Estimates, from a fitted model

Columns: ML-estimated volume modulus [GPa]; ML-estimated atomic volume [Å³]; ML-estimated enthalpy of formation [eV/atom]; ML-estimated thermal conductivity λ [W/(cm K)]
hexagonal Nd7 Ti3 [P6₃mc, hexagonal] 41, 28.7, -0.04, 0.039
TeOsO3 90, 14.12, -0.99, 0.054
Ba3 F9 P3 Tl2 Zn3 47, 18.93, -2.49, 0.010
Ho2 O7 Zr2 170, 13.05, -3.84, 0.019
In4 O9 Y2 160, 13.41, -2.61, 0.079
AgSbS0.32O1.68 [Fm-3m] 43, 16.74, -0.91, 0.0055
Br3 F9 Fe2 Sr3 Zn1 54, 17.48, -2.94, 0.011
Ba1 N2 Ti1 100, 16.19, -1.48, 0.054